Machine-learning estimates, not calculations

[ML-estimated r2SCAN+rVV10] hexagonal Sr(0001)/cubic BAs(111)B interface (remark: this method failed a lab check: work of separation): work of separation = 2.12 J/m²
[ML-estimated r2SCAN+rVV10] tetragonal Ti3Ge(110)/cubic IrAs3(110) interface (remark: this method failed a lab check: work of separation): work of separation = 3.22 J/m²